* W₂NiC₃ in No. 160: ML-r2SCAN rms Fermi velocity 3.66 ×10⁵ m/s
* LaYCoGa in No. 38: ML-r2SCAN sunlight absorbed by an opaque piece 42.8 %
* Dy2In3PPd3 in Amm2: ML-r2SCAN Young's modulus 109 GPa
* Cd₂GeAs₄ in No. 62, (100) surface, from the bulk band edges: ML-r2SCAN electron affinity 4.47 eV
* VSn₃N₅ in No. 83: ML-r2SCAN+rVV10 magnetisation 0.000 T
* Mn₁₀Si₆C in No. 162: ML-r2SCAN states at the Fermi level 0.432 per eV per atom
* Hf₆TiCa in No. 123: ML-r2SCAN interband ε2 (1.5 eV) 28.2
* Nb₂V₂W in No. 63: ML-r2SCAN density 9.9 g/cm³
* SbAuO₃ in No. 57, calculated at 300 K: ML-r2SCAN four phonon percent of heat carrying phonons scattering 10.5
* cubic BP(110) with an orthorhombic SiSe₂(110) overlayer: ML-r2SCAN+rVV10 interface dipole -0.64 eV
* Zr23Pt5N16 in P-3: ML-r2SCAN lowest plasma frequency 1.67 eV
* Au12H21ClSe3Sn2 in P-1: ML-r2SCAN+rVV10 shifted to the HSE06 gap birefringence at 589 nm 0.45
* Cr₆Co₇ in No. 166: ML-r2SCAN spin polarisation at Fermi level -20 %
* Sr₂PdAl₇ in No. 115: ML-r2SCAN daylight through a 10 nm film 17.3 %
* HgAg₆F₈ in No. 143: ML-r2SCAN hole Frohlich coupling 9.8
* NdGa₃(AlO₃)₄ in No. 155: ML-r2SCAN (remark: 4f levels left out) predicted gap slope with log volume -8.83 eV